Task: estimate the ML-r2SCAN result for a neutral Gd-site vacancy in Gd₂SiO₄(CO₃) in P-1 (Gd-rich).
Answer: change of net moment 4.60 μB

Q: What does ML-r2SCAN give for K₆ZnSi₂O₈ in P-1 (at 300 K)?
A: The median lifetime (heat carriers) is 2.74 ps.